According to an ML model of the study of a defect (r2SCAN, against HSE06's band edges, with one trapped carrier's self-interaction removed), an antimony atom occupying a selenium lattice site in ZnBe₃Se₄ (space group P4̄3m) (remark: further charges may be stable) has a formation energy of the defect with the Fermi level at mid-gap, under growth conditions that favour it of 1.38 eV. At the ML-r2SCAN with HSE06 band edges level, a nitrogen atom occupying a sulfur lattice site in SrAg₂SiS₄ (space group I222) (in the growth regime where the defect forms most readily) (remark: further charges may be stable) shows a formation energy (EF = Eg/2) of 2.02 eV. According to ML-r2SCAN+rVV10 with HSE06 band edges, N on Te's site in Cu3NbTe4 (space group P-43m) (in the growth that favours it most) (remark: further charges may be stable) has a formation energy (EF = Eg/2) of 2.19 eV. At the ML-r2SCAN+rVV10 with HSE06 band edges level, C on As's site in Sr3As4 (space group Fdd2) (in the growth that favours it most) (remark: further charges may be stable) shows a formation energy (EF = Eg/2) of 3.32 eV. At the ML-r2SCAN+rVV10 with HSE06 band edges level, a titanium atom occupying a sulfur lattice site in Cd₄SeS₃ (space group Pmn2₁) (in the growth regime where the defect forms most readily) (remark: further charges may be stable) shows a formation energy (EF = Eg/2) of 2.87 eV. At the ML-r2SCAN with HSE06 band edges level, a nitrogen atom occupying an oxygen lattice site in InSiO₃ (space group P3̄1m) (in the growth regime where the defect forms most readily) (remark: further charges may be stable) shows a formation energy (EF = Eg/2) of 2.65 eV. According to ML-r2SCAN with HSE06 band edges, a potassium atom occupying a barium lattice site in BaAl₄S₇ (space group Pmn2₁) (in the growth regime where the defect forms most readily) (remark: further charges may be stable) has a formation energy (EF = Eg/2) of -0.41 eV. According to an ML model of the study of a defect (r2SCAN, against HSE06's band edges, with one trapped carrier's self-interaction removed), a phosphorus atom occupying a selenium lattice site in yttrium oxyselenide (Y₂O₂Se) (space group P3̄m1) (remark: further charges may be stable) has a formation energy of the defect with the Fermi level at mid-gap, under growth conditions that favour it of 0.47 eV. According to ML-r2SCAN with HSE06 band edges, germanium on the zinc site in MgZnGeMoN₄ (space group C2/m) (in the growth regime where the defect forms most readily) (remark: further charges may be stable) has a formation energy (EF = Eg/2) of 1.23 eV. According to ML-r2SCAN with HSE06 band edges, a vacant oxygen site in NASICON-type RbHf₂(PO₄)₃ (in the growth regime where the defect forms most readily) (remark: further charges may be stable) has a formation energy (EF = Eg/2) of 1.39 eV. According to ML-r2SCAN with HSE06 band edges, a calcium atom occupying a cobalt lattice site in PdF2-type cobalt fluoride (in the growth regime where the defect forms most readily) (remark: further charges may be stable) has a formation energy (EF = Eg/2) of 1.14 eV. At the ML-r2SCAN with HSE06 band edges level, a sodium atom occupying a calcium lattice site in scheelite calcium tungsten oxide (in the growth regime where the defect forms most readily) (remark: further charges may be stable) shows a formation energy (EF = Eg/2) of 0.12 eV. According to ML-r2SCAN with HSE06 band edges, interstitial Al in AlSb (space group Pbam) (in the growth that favours it most) (remark: further charges may be stable) has a formation energy (EF = Eg/2) of 1.94 eV. At the ML model of the study of a defect (r2SCAN, against HSE06's band edges) level, an interstitial beryllium atom in Al₇BN₈ (space group Cm) (remark: further charges may be stable) shows a formation energy of the defect with the Fermi level at mid-gap, under growth conditions that favour it of 0.85 eV. At the ML-r2SCAN+rVV10 with HSE06 band edges level, an interstitial hydrogen atom in Ca₄Sb₂O (space group I4/mmm) (in the growth regime where the defect forms most readily) (remark: further charges may be stable) shows a formation energy (EF = Eg/2) of 1.46 eV. According to ML-r2SCAN+rVV10 with HSE06 band edges, interstitial H in BaAs2 (space group Pc) (in the growth that favours it most) (remark: further charges may be stable) has a formation energy (EF = Eg/2) of 1.19 eV.